Machine-learning estimates, not calculations

surrogate HSE06 hybrid DFT run on beta-Ga2O3 (C2/m), O_i-Te_O associate (remark: shallow levels aren't counted) finished: trap level Et − Ev (4+/3+) = 0.91 eV
ML-HSE06 hybrid DFT run on zinc-blende InP, V_P-B_In associate (remark: shallow levels aren't counted) finished: trap level Et − Ev (3+/+) = 0.37 eV
ML-HSE06 hybrid DFT run on diamond-cubic Ge (Fd-3m), Pd on Ge's site next to interstitial O (remark: shallow levels aren't counted) finished: acceptor ionization energy (0/-) = 0.46 eV
estimated HSE06 hybrid DFT run on anatase TiO2, Nb_Ti-B_Ti associate (remark: shallow levels aren't counted) finished: trap level Et − Ev (2+/+) = 0.64 eV
surrogate HSE06 hybrid DFT run on monoclinic HfO2 (P21/c), Se on O's site next to interstitial C (remark: shallow levels aren't counted) finished: trap level Et − Ev (2+/0) = 2.96 eV
ML-estimated HSE06 hybrid DFT run on wurtzite ZnO (P63mc), Sn_Zn-Fe_Zn associate (remark: shallow levels aren't counted) finished: trap level Et − Ev (+/0) = 2.5 eV
ML-predicted HSE06 hybrid DFT run on zinc-blende CdTe (F-43m), Zn_Cd-Nb_Cd associate (remark: shallow levels aren't counted) finished: trap level Et − Ev (+/0) = 1.41 eV
surrogate HSE06 hybrid DFT run on zinc-blende ZnSe (F-43m), C on Se's site next to Cd on Zn's site (remark: shallow levels aren't counted) finished: trap level Et − Ev (2+/0) = 0.15 eV
ML-predicted HSE06 hybrid DFT run on beta-SiC, V_C-Cl_C associate (remark: shallow levels aren't counted) finished: trap level Et − Ev (3+/2+) = 1.03 eV
surrogate HSE06 hybrid DFT run on wurtzite AlN (P63mc), Be on Al's site next to Mo on Al's site (remark: shallow levels aren't counted) finished: trap level Et − Ev (-/2-) = 5.19 eV
ML-predicted HSE06 hybrid DFT run on α-Al2O3 (R-3c), Li on Al's site next to Y on Al's site (remark: shallow levels aren't counted) finished: acceptor ionization energy (0/-) = 1.4 eV
surrogate HSE06 hybrid DFT run on monoclinic ZrO2 (P21/c), Ni_i-Co_i associate (remark: shallow levels aren't counted) finished: trap level Et − Ev (+/0) = 3.98 eV
ML-estimated HSE06 hybrid DFT run on HfZrO4 (Pc), Mn on Zr's site next to a vacancy of Hf, an ordered alloy (remark: shallow levels aren't counted) finished: trap level Et − Ev (2-/3-) = 2.04 eV
ML-estimated HSE06 hybrid DFT run on cubic BN (F-43m), H_i-Lu_B associate (remark: shallow levels aren't counted) finished: trap level Et − Ev (+/-) = 4.24 eV
ML-HSE06 hybrid DFT run on zinc-blende AlAs (F-43m), interstitial N next to interstitial O (remark: shallow levels aren't counted) finished: trap level Et − Ev (+/0) = 0.75 eV
ML-estimated HSE06 hybrid DFT run on rutile SnO2 (P42/mnm), S_O-Al_Sn associate (remark: shallow levels aren't counted) finished: trap level Et − Ev (5+/3+) = 0.99 eV